Machine-learning estimates, not calculations

When P6₃/mmc Os(0001) grown on P3̄m1 La₂O₃(0001) is calculated with ML-r2SCAN+rVV10 (remark: this method failed a lab check: work of separation), the W_sep is 1.22 J/m^2.
When P4₂/mnm IrO₂(110) grown on P6/mmm LaGa₂(0001) is calculated with ML-r2SCAN+rVV10, the W_sep is 4.38 J/m^2.